The numbers that follow are not calculations or measurements: all are machine-learned estimates of what the specified method would give. Some random noise has been added.

As for a single Mo vacancy adjacent to H at a site normally held by Se in monolayer MoSe2, the neutral-pair binding energy with ML-predicted HSE06 comes out at 1.5 eV.
For the Sb-on-Si substitution at the Si(001) face beneath a layer of V3Ge (remark: an idealized interface), the energy of segregation (dopant at the optimal interface site minus dopant in the semiconductor) at the ML-predicted r2SCAN level of theory is -0.8 eV.
The entry for the Ta_Ge substitutional defect and the Mo interstitial in adjacent positions in the Ge (Fd-3m) lattice records the ML-predicted HSE06 pair dissociation energy (energy needed to split the neutral pair into isolated neutral defects) as 1.6 eV.
In the case of a pair of adjacent defects in Si (Fd-3m) comprising substitutional As on the Si site and Y on a host lattice site, the neutral complex binding energy from ML-predicted HSE06 is 1.80 eV.
Here the binding energy (neutral pair relative to its separate neutral parts, positive if bound) for a pair of adjacent defects in zinc-blende GaAs comprising a single Si atom replacing As and the Fe_i defect is given by ML-predicted HSE06 as 1.4 eV.
ML-predicted HSE06 puts the defect binding energy (pair and separate parts all uncharged, positive means bound) for an empty As lattice site and one Se atom in place of a host As atom side by side in InGaAs2 at about 0.9 eV.
The short answer is that the ML-predicted HSE06 neutral binding energy (referenced to the two isolated neutral defects, positive if pairing is favoured) for substitutional Bi on the Ti site and vanadium at an interstitial site on neighbouring sites in anatase TiO2 is 1.57 eV.
Based on ML-predicted r2SCAN+rVV10, the relaxed film-substrate work of separation for Co(0001) bonded to ScPO4(100) (zircon structure) with P at a dose of 1.2e15 cm^-2 in between (remark: this method failed a lab check: a work of adhesion's change between two substrates) is estimated at 0.43 J/m2.
Estimated energy of segregation (dopant at the optimal interface site minus dopant in the semiconductor) for the Hf interstitial at the interface that Si(001) forms with Os (hcp) (remark: an idealized interface) (ML-predicted r2SCAN): about -3.4 eV.
For a film of Ca(111) on Al-ended V2AlC(0001) (211 MAX structure) with 8.6e14 atoms/cm² of H at the interface (remark: this method has passed no lab check, and failed one on pairs that react), ML-predicted r2SCAN+rVV10 gives the work of separation (relaxed separated slabs minus the joined interface, per unit area, with the impurity on its preferred side) as about 1.2 J/m².
We consider an interface between Yb3Ge5 and Ge(111) containing a single Ga atom replacing Ge (remark: an idealized interface), for which the ML-predicted r2SCAN segregation energy (final minus initial energy as the dopant leaves the semiconductor interior for the best interface site) is about -0.2 eV.
